Estimated by a model fitted to DFT

1. Pb(001) on LaGaO3(100) (orthorhombic perovskite structure): surrogate r2SCAN+rVV10 (remark: this method failed a lab check: a work of adhesion's change between two substrates) work of separation (WoS) 0.57 J/m^2
2. Mo-terminated A15-structured Mo₃Si(110)–La(001) interface: surrogate r2SCAN+rVV10 (remark: this method has passed no lab check, and failed one on pairs that react) work of separation (WoS) 3.17 J/m^2
3. LaRh₂(100) [Fd-3m] on TlInS₂(10-10) [P6₃/mmc]: surrogate r2SCAN+rVV10 (remark: this method failed a lab check: work of separation) work of interfacial separation 1.57 J/m^2
4. Hf₂S(10-10) [P6₃/mmc] on As₂SO₆(001) [P2₁2₁2]: surrogate r2SCAN+rVV10 (remark: this method failed a lab check: work of separation) work of interfacial separation 1.1 J/m^2
5. Cc Cu2SiSe3(010) on Pnma Sb2S3(100): surrogate r2SCAN+rVV10 work of interfacial separation 0.34 J/m^2
6. MoP₂(010) [Cmc2₁] on TaB(010) [Cmcm]: surrogate r2SCAN+rVV10 work of interfacial separation 3.79 J/m^2
7. BaZrN₂(001) [P4/nmm] on Co₃O₄(100) [Fd-3m]: surrogate r2SCAN+rVV10 work of interfacial separation 2.87 J/m^2
8. CrB-structured YSi(010)–Al(111) interface: surrogate r2SCAN+rVV10 (remark: this method has passed no lab check, and failed one on pairs that react) work of separation (WoS) 1.8 J/m^2